Estimated by a model fitted to DFT

| Crystal | Space group | Case | Functional | Result |
|---|---|---|---|---|
| monoclinic gallium(III) oxide | - | Fe atom occupying a Ga lattice site neighboring a Cd atom occupying a Ga lattice site | surrogate HSE06 | binding energy (positive if they attract) (between neutral defects) 0.4 eV |
| α-aluminum oxide | - | Fe at an interstitial site neighboring a Te atom occupying an O lattice site | ML-HSE06 | binding energy (positive if they attract) (Fermi level at mid-gap) 0.47 eV |
| 4H-silicon carbide | P63mc, no. 186 | Ti atom occupying a C lattice site neighboring a Ge atom occupying a C lattice site | ML-HSE06 | binding energy (positive if they attract) (Ge_C(0) + Ti_C(-1) → Ge_C–Ti_C(-1)) -0.02 eV |
| polar orthorhombic hafnia | Pca21, no. 29 | Lu atom occupying a Hf lattice site neighboring a F atom occupying an O lattice site | surrogate HSE06 | binding energy (positive if they attract) (between neutral defects) 5.49 eV |
| diamond cubic Si | Fd-3m | Pt on Si's site next to interstitial Ni | ML-estimated HSE06 | binding energy (positive if they attract) (Pt_Si(0) + Ni_i(0) → Pt_Si–Ni_i(0)) 0.53 eV |
| low quartz (silicon dioxide) | - | Cu at an interstitial site neighboring Cu at an interstitial site | surrogate HSE06 | binding energy (positive if they attract) (Cu_i(-1) + Cu_i(-1) → Cu_i–Cu_i(-2)) 0.05 eV |
| α-gallium(III) nitride | - | Sb atom occupying a Ga lattice site neighboring a Li atom occupying a Ga lattice site | ML-HSE06 | binding energy (positive if they attract) (Li_Ga(-1) + Sb_Ga(+2) → Li_Ga–Sb_Ga(+1)) 1.23 eV |